Estimates for ideal, clean interfaces

ML-predicted r²SCAN+rVV10 predicts that P42/ncm AuBr(001) on F-43m InAs(100) has an interface separation energy of 0.39 J m⁻².
ML-predicted r²SCAN+rVV10 predicts that Ibam Ti6Ge5(010) on P63/mmc Tl(0001) has an interface separation energy of 1.4 J m⁻².
ML-predicted r²SCAN+rVV10 predicts that Li2CeN2 (0001) covered by Mo3Te4 (10-11) (remark: this method failed a lab check: work of separation) has an interface separation energy of 0.76 J m⁻².
ML-predicted r²SCAN+rVV10 gives Sc2C (0001) covered by TaSb2 (10-1) an interface separation energy of 2.34 J m⁻².